| formula | symmetry | case | method | remark | result |
|---|---|---|---|---|---|
| (1 0 1)-oriented PdSiS₃ surface | C2/m | - | ML-r2SCAN+rVV10 | - | γ_surf 0.2 J m-2 |
| R-3m Ca2AsI(10-14) on Fm-3m CaSe(100) | - | - | ML-r2SCAN+rVV10 with HSE06 band edges | - | valence-band offset (film minus the substrate) 1.0 eV |
| PtZnEu₂Ba₂O₈ | Pnma | substitutional F on the O site, at the defect's most favorable μ limit | ML-r2SCAN with HSE06 band edges | further charges may be stable | formation energy (EF = Eg/2) 0.9 eV |
| fcc aluminum | - | single lanthanum impurity atom | ML-r²SCAN | - | solution energy E_sol (elemental solute reference) 0.4 eV |